- monoclinic C₁₇H₁₆O [P2₁], (001)-oriented surface, from the bulk band edges: ML-HSE06 IP 5.56 eV
- Be4SiN4 [P-43m], (211) surface, from the bulk band edges: ML-r2SCAN IP 6.37 eV
- orthorhombic Bi2 Te3 [Pnma], (100)-oriented surface, from the bulk band edges: ML-r2SCAN+rVV10 IP 5.09 eV
- monoclinic Cs2 K6 P3 Rb1 [P2/m], (100)-oriented surface, from the bulk band edges: ML-HSE06 IP 1.82 eV
- monoclinic Nb2 Se4 Si1 [P2₁/c], (001)-oriented surface, from the bulk band edges: ML-HSE06 IP 4.92 eV
- hexagonal K1 Mn1 Ni1 O6 Sb1 [P6₃22], (0001)-oriented surface, from the bulk band edges: ML-HSE06 IP 4.80 eV
- NbVO5 [P4/nmm], (111) surface, from the bulk band edges: ML-r2SCAN IP 8.46 eV
- triclinic As2 K3 O8 [P1̄], (001)-oriented surface, from the bulk band edges: ML-r2SCAN IP 5.58 eV